Machine-learning estimates, not calculations

crystal; theory; remark; work of separation [J m⁻²]
Al(110) [Fm3̄m]/KCuO₂(110) [Cmcm] junction; ML-r2SCAN+rVV10; this method failed a lab check: work of separation; 1.11